Machine-learning estimates, not calculations

Compound  Space group  Case  Functional  Remark  Result
θ-Al<sub>2</sub>O<sub>3</sub>  -  sulfur hopping between interstitial positions, doubly positive  surrogate r2SCAN meta-GGA  -  migration barrier 0.78 eV
tetragonal O<sub>2</sub>Zr  -  sodium hopping between interstitial positions, singly positive  ML-r2SCAN meta-GGA  -  migration barrier 2.03 eV
ZB InP  -  indium-site gallium neighboring indium-site niobium (Ga<sub>In</sub>–Nb<sub>In</sub>)  surrogate HSE06 hybrid DFT  -  binding energy E<sub>b</sub> for Ga<sub>In</sub>[0] + Nb<sub>In</sub>[0] → (Ga<sub>In</sub>-Nb<sub>In</sub>)[0] (energy cost of separating the pair) -0.01 eV
4H-CSi  -  migration of the Zn<sub>Si</sub>–V<sub>Si</sub> pair, doubly positive  ML-estimated r2SCAN meta-GGA  -  migration barrier 4.37 eV
C  No. 227  substitutional arsenic impurity neighboring a potassium interstitial defect (As<sub>C</sub>–K<sub>i</sub>)  surrogate HSE06 hybrid DFT  shallow levels aren't counted  ε(0/−) − E<sub>v</sub> 5.08 eV
HfO<sub>2</sub>  No. 29  hafnium-site magnesium neighboring a manganese interstitial defect (Mg<sub>Hf</sub>–Mn<sub>i</sub>)  ML-HSE06 hybrid DFT  shallow levels aren't counted  ε(3+/2+) − E<sub>v</sub> 1.17 eV
zinc-blende GaP  -  cobalt hopping between interstitial positions, singly positive  ML-estimated r2SCAN meta-GGA  -  migration barrier 0.66 eV
zinc-blende BN  -  ruthenium hopping between interstitial positions, singly positive  surrogate r2SCAN meta-GGA  -  migration barrier 1.89 eV
wurtzite AlN  P63mc  Fe on Al's site next to La on Al's site  ML-predicted HSE06 hybrid DFT  shallow levels aren't counted  ε(+/0) − E<sub>v</sub> 0.79 eV
bixbyite In<sub>2</sub>O<sub>3</sub>  -  oxygen-site phosphorus neighboring indium-site tin (P<sub>O</sub>–Sn<sub>In</sub>)  ML-estimated HSE06 hybrid DFT  -  binding energy E<sub>b</sub> for P<sub>O</sub>[−] + Sn<sub>In</sub>[+] → (P<sub>O</sub>-Sn<sub>In</sub>)[0] (energy cost of separating the pair) 0.7 eV
β-Ga2O3  C2/m  Hf on Ga's site next to Hf on Ga's site  ML-HSE06 hybrid DFT  -  binding energy E<sub>b</sub> for Fermi level at the conduction band minimum (energy cost of separating the pair) -0.32 eV
argutite (GeO<sub>2</sub>)  -  germanium-site iron neighboring a chlorine interstitial defect (Fe<sub>Ge</sub>–Cl<sub>i</sub>)  ML-estimated HSE06 hybrid DFT  -  binding energy E<sub>b</sub> for Fe<sub>Ge</sub>[+] + Cl<sub>i</sub>[+] → (Fe<sub>Ge</sub>-Cl<sub>i</sub>)[2+] (energy cost of separating the pair) 0.33 eV
quartz (O<sub>2</sub>Si)  No. 154  silicon-site barium neighboring silicon-site phosphorus (Ba<sub>Si</sub>–P<sub>Si</sub>)  ML-estimated HSE06 hybrid DFT  shallow levels aren't counted  ε(+/0) − E<sub>v</sub> 1.8 eV
InGaZnO4  P2/m  Zr on Ga's site next to interstitial F, an ordered alloy  ML-HSE06 hybrid DFT  -  binding energy E<sub>b</sub> for Zr<sub>Ga</sub>[+] + F<sub>i</sub>[0] → (Zr<sub>Ga</sub>-F<sub>i</sub>)[+] (energy cost of separating the pair) 0.49 eV
GaAs  F-43m  Mg migration by the interstitial mechanism, zinc-blende, charge 0  surrogate r2SCAN meta-GGA  -  migration barrier 1.09 eV